# A fitted model's guesses

Compound, Symmetry, Case, Theory, Remark, Result
Ag(100)/SnSe2 monolayer contact, -, -, ML-r²SCAN+rVV10 with HSE06 band edges, this method failed a lab check, n-type barrier height 0.0 eV
(11-21) Ba3RaS4O16 surface, "P6222, hexagonal", from the bulk band edges, ML-DFT (r2SCAN), -, ionisation energy 7.2 eV
In14GeSb8Se39, "Cc, monoclinic", calculated at 300 K, ML-r²SCAN+rVV10, -, isotope-pure lattice thermal conductivity (LTC) 0.6 W/mK
K3Ca2PaTe6, C2/m, -, ML-r²SCAN+rVV10, -, estimated VBM–CBM gap 1.5 eV
monolayer GaSe on ZrSiSe, -, -, ML-r²SCAN+rVV10, -, unrelaxed work of adhesion 0.3 J m⁻²
CrMnAsF, "P2/m, monoclinic", -, ML-r²SCAN+rVV10, -, incompressibility 67 GPa
ordered RbSr0.5Ca0.5Br3, "P21/c, monoclinic", -, ML-r²SCAN+rVV10, -, electron band mass 0.4 mₑ
GaAs(001) covered by NbH2, -, -, ML-r²SCAN with HSE06 band edges, this method failed a lab check, n-type barrier height 0.6 eV
MgOs3B4, "Cmcm, orthorhombic", -, "ML-r²SCAN, quasi-harmonic to first order", -, α_V/3 at 300 K (r2SCAN) 6 10⁻⁶/K
Y2Zr2N3, "Cm, monoclinic", -, ML-DFT (PBEsol), -, incompressibility 161 GPa
Cs2Pu3O8(SeO3)2, P-1, -, ML-r²SCAN+U, -, formation energy per atom -2.2 eV per atom
(112) ScCu6Si2 surface, "P4/mmm, tetragonal", -, ML-DFT (r2SCAN), -, work function φ 4.6 eV